Estimates for ideal, clean interfaces

formula	method	remark	work of separation [J m-2]
Nb4O5(100) (P42/nmc)/NaHF2(01-12) (R-3m)	estimated r2SCAN+rVV10	this method failed a lab check: work of separation	1.14